Output of a DFT surrogate for possibly hypothetical materials (not first-principles results):

F6 Li1 Na1 Ru1 in P312, #149 by ML-DFT-r2SCAN => ΔE to next VB (same spin) 0.36 eV
Cl3 Fe1 Fr1 in C2/c, #15 by ML-r2SCAN+U+rVV10 => ΔE to next VB (same spin) 0.12 eV